These calculated values have been blurred a little, so none is exact

[approximate r2SCAN] CdTe, vacancy-mediated Cu diffusion on the Cd sublattice, q = -2, unpaired electrons: 1: migration barrier in all three dimensions = 1.24 eV
[approximate r2SCAN] rhombohedral LaAlO₃ (R3̄c, no. 167), Feᵢ diffusion, q = 0 (remark: At the highest saddle the closed shell isn't the lowest electronic state; If the spin changes on the way, to 2 unpaired electrons, the barrier in r2SCAN could be as low as 1.96 eV; If the spin changes on the way, to 2 unpaired electrons, the barrier in HSE06 could be as low as 1.80 eV): migration barrier in all three dimensions = 2.8 eV
[approximate r2SCAN] polar orthorhombic HfO₂ (Pca2₁, no. 29), Snᵢ diffusion, q = +4 (remark: r2SCAN's barrier changed by +0.41 eV from the smaller supercell to the larger, so it may not be converged in the cell's size): E_m along [0 0 1] = 2.31 eV
[approximate HSE06] zinc-blende BN (F4̄3m, no. 216), Zrᵢ diffusion, q = +4 (remark: In r2SCAN a form with the displaced host atom further from the guest, or the host further rearranged, lies up to 0.6 eV below the lowest compact form): migration barrier in all three dimensions = 3.83 eV
[approximate HSE06] HfZrO4 (Pc), Mg migration by the interstitial mechanism, ordered ferroelectric, charge +2: E_m along [1 0 0] = 2.53 eV
[approximate r2SCAN] GaN, Moᵢ diffusion, q = +2, unpaired electrons: 2: barrier to migration along the (0 0 1) plane = 1.46 eV
[approximate r2SCAN] InP (F-43m), Cl migration by the interstitial mechanism, zinc-blende, charge -1: migration barrier in all three dimensions = 1.25 eV
[approximate r2SCAN] θ-Al₂O₃ (C2/m, no. 12), vacancy-mediated Cl diffusion on the O sublattice, q = +3: E_m along [0 1 0] = 2.04 eV
[approximate r2SCAN] bixbyite In₂O₃ (Ia3̄, no. 206), vacancy-mediated La diffusion on the In sublattice, q = -3: migration barrier in all three dimensions = 2.53 eV
[approximate r2SCAN] GaSb (F-43m), Na migration by the interstitial mechanism, zinc-blende, charge +1: migration barrier in all three dimensions = 0.85 eV
[approximate r2SCAN] tetragonal SnO (P4/nmm, no. 129), Geᵢ diffusion, q = +2: barrier to migration along the (0 0 1) plane = 0.56 eV
[approximate HSE06] ZrO2 (P21/c), La migration by the interstitial mechanism, monoclinic, charge +3: E_m along [1 1̄ 0] = 2.43 eV